Estimated by a model fitted to DFT

{"compound": "hexagonal Ti (101̄1) covered by β′-NbRu (101)", "method": "estimated r2SCAN+rVV10", "interface separation energy [J m-2]": 4.63}
{"compound": "AgMg(110) on Ga2O3(100) (β-gallia structure)", "method": "estimated r2SCAN+rVV10", "remark": "this method failed a lab check: a work of adhesion's change between two substrates", "work of interfacial separation per unit area [J m-2]": 0.79}